Machine-learning estimates, not calculations

formula  space group  system  theory  result
cubic Sc₂O₃  -  defect pair of a Ge atom occupying a Sc lattice site and an O monovacancy  ML-predicted DFT-HSE06  binding energy (positive if they attract) (between neutral defects) 2.24 eV
rutile SnO₂  P4₂/mnm  defect pair of a Li atom occupying a Sn lattice site and a Mg atom occupying a Sn lattice site  estimated DFT-HSE06  binding energy (positive if they attract) (Fermi level at the valence band's top) 1.32 eV